At the ML-r²SCAN level, copper cadmium germanium sulfide (space group #31) shows a m_e* of 0.159 m_e. According to ML-r2SCAN+rVV10, CoAlWGaSe6 (space group P-1) has a formation energy per atom of -0.58 eV atom⁻¹. At the ML-r²SCAN level, the (11-20) BaGd3YSi3O13 surface (space group #173) shows a VBM depth below vacuum of 5.07 eV. According to ML-r2SCAN+rVV10 with HSE06 band edges, TeO2 (101) grown on InF3 (0001) has a valence band offset (TeO2 relative to InF3) of 3.01 eV. At the ML-HSE06 with spin–orbit coupling level, In0.75Al0.25As0.4375P0.5625/Al0.75Ga0.25As0.4375Sb0.5625 on a (001) InP substrate (remark: this method failed a lab check) shows a valence band offset (In0.75Al0.25As0.4375P0.5625 relative to Al0.75Ga0.25As0.4375Sb0.5625) of -0.51 eV. According to ML-r²SCAN, a dilute As solute in zirconium (space group #194) has a solution energy relative to the elemental solute of -1.45 eV. According to ML-r²SCAN, FePd8Au3 (space group #2) has an intraband plasma frequency of 4.51 eV. At the ML-r2SCAN and r2SCAN+rVV10 level, B3 calcium monotelluride shows a total (electronic + ionic) dielectric constant of 6.09.